Neural-network predictions for materials that may not exist:

## CaIr₂O₄ in Cmcm, no. 63, vacant Ca site (Va_Ca)
ML-r2SCAN with HSE06 band edges results
remark: further charges may be stable
(1+/0) defect level below the bottom of the conduction band: 2.53 eV

## ScZrF₇ in I4/mmm, no. 139
ML-DFT-r2SCAN results
me* (DOS): 7.2 m0

## KLiNdLuS4 in Cm
ML-DFT-HSE06 results
optical anisotropy Δn: 0.184

## Rb₃YEr₄S₁₁ in C2/c, no. 15
ML-r2SCAN with spin–orbit coupling results
spin-splitting parameter α of the valence band: 0.0000 eV Å

## K3BaAlSi2O8 in C2/m
ML-DFT-r2SCAN results
net magnetic moment μ: 0.000 μB/atom

## Ca₃Au₃Ga₂ in Cmcm, no. 63
ML-DFT-r2SCAN results
width of the photon-energy range with hyperbolic dispersion: 0.000 eV

## Mg₂CoGa₃ in P6₃/mmc, no. 194
ML-DFT-r2SCAN results
light transmittance τv of a 10 nm layer: 14.9 %

## CoTl₇Br₁₂ in R3̄, no. 148
ML-DFT-HSE06 results
estimated smallest direct gap including spin–orbit coupling (SOC): 2.16 eV